According to ML-r²SCAN, ErV₂Ag in Fm-3m, cubic has a plasma frequency of 2.74 eV.